Predictions of a model fitted to DFT for possibly hypothetical materials:

Compound, Method, Remark, Total dielectric constant (electronic + ionic)
non-crystalline Zr0.49Hf0.38Ba0.13Ox, ML-r2SCAN, a learned potential made the glass, 20